Crystal  Space group  Functional  Plasma frequency [eV]
Ca16Zn2Cu2SnRh4  Pm, no. 6  ML-r2SCAN  1.88
In2Si2Ni  I4/mmm  ML-r2SCAN+rVV10  6.32
SnGe2Te4  C2/m  ML-r2SCAN+rVV10  3.10
Y2W3Ge4  Pnma, no. 62  ML-r2SCAN  1.57
Co3Ir  I4/mmm, no. 139  ML-r2SCAN  5.86
ZrTaMn  Imma, no. 74  ML-r2SCAN  2.90
Zr3IrPd  Cmcm, no. 63  ML-r2SCAN  3.52
Y2Ni12Si7  P-6, no. 174  ML-r2SCAN  2.37
BaAu4Al4  I4/m  ML-r2SCAN  2.89
WReOs2  Cmcm, no. 63  ML-r2SCAN  5.79
SrCa2Cr9Ga3Mo3  Cmmm  ML-r2SCAN  2.15
Sr3Ge8Ru5  P6_3/mmc, no. 194  ML-r2SCAN  1.93
GdIn4Ga3  P4/mmm, no. 123  ML-r2SCAN  5.06
La4Ge3  P4/nmm, no. 129  ML-r2SCAN  1.14
Y12MgGa6  Im-3  ML-r2SCAN  1.34
Mg2Sc8Ge3C4  P6/mmm  ML-r2SCAN  2.97